These calculated values have been blurred a little, so none is exact

When the scandium-nitrogen pair (Sc<sub>Hf</sub>–N<sub>O</sub>) in hafnium(IV) oxide (HfO<sub>2</sub>) in No. 29 is calculated with approximate HSE06, the (+3/+2) CTL above the VBM is 1.59 eV.